Rough figures, taken from calculations and perturbed at random

- alpha-alumina in R3̄c, Ge_{Al}–Zr_{Al} pair: approximate HSE (0/+2) thermodynamic transition level above the valence band edge 4.62 eV